TiNi on top of CdSe (000-1) / ML-r2SCAN / interfacial energy -0.21 J/m2
Rh2Si on top of ZnO (0001) / ML-r2SCAN / interfacial energy 1.02 J/m2
LaSn3 on top of 4H-SiC (000-1) / ML-r2SCAN / interfacial energy 1.45 J/m2
PdSn4 on top of CdZnTe2 (001) / ML-r2SCAN / interfacial energy 0.47 J/m2